Machine-learning estimates, not calculations

formula, space group, system, functional, remark, result
monoclinic hafnium(IV) oxide, P21/c, Al dopant on a Hf site adjacent to an O self-interstitial (Al_Hf–O_i), ML-estimated hybrid DFT (HSE06), shallow levels aren't counted, (-1/-3) defect level above the top of the valence band 2.78 eV
monoclinic zirconium(IV) oxide, P21/c, Re dopant on a Zr site adjacent to an Y dopant on a Zr site (ReZr–YZr), estimated hybrid DFT (HSE06), shallow levels aren't counted, (-2/-3) defect level above the top of the valence band 5.06 eV
alpha-aluminum(III) oxide, -, Ti dopant on an Al site adjacent to a Be interstitial (Ti_Al–Be_i), ML-predicted hybrid DFT (HSE06), -, "pairing energy (neutral defects, positive = bound) 1.21 eV"
4H-carborundum, -, Ta dopant on a C site adjacent to a Co interstitial (Ta_C–Co_i), surrogate hybrid DFT (HSE06), shallow levels aren't counted, (+1/0) defect level below the bottom of the conduction band 0.88 eV